ML estimates for materials that may not exist (not first-principles results).

We ran ML-PBEsol + SOC on Ga₂Sc (Amm2, #38) and found that its room-temperature resistivity is 29.4 μΩ cm.
We ran ML-DFT-r2SCAN on Te₄V₃ (P6₃/m, #176) and found that its room-temperature resistivity is 262 μΩ cm.
When N₆PaZr₅ (C2/m, #12) is calculated with ML-DFT-r2SCAN, the room-temperature resistivity is 21.4 μΩ cm.
We ran ML-DFT-PBEsol on Ba2SrAg6 (P6/mmm) and found that its room-temperature resistivity is 14.7 μΩ cm.
We ran ML-DFT-r2SCAN on NbNi₂Zn₂ (Cmmm, #65) and found that its room-temperature resistivity is 13.9 μΩ cm.
We ran ML-DFT-r2SCAN on RhInSb (F-43m) and found that its room-temperature resistivity is 15.4 μΩ cm.
When Fe₃MoSc₂ (P6₃/mmc, #194) is calculated with ML-DFT-r2SCAN, the room-temperature resistivity is 61 μΩ cm.
When B₁₂Co₃HoPr₂ (Cmmm, #65) is calculated with ML-DFT-PBEsol, the room-temperature resistivity is 30.2 μΩ cm.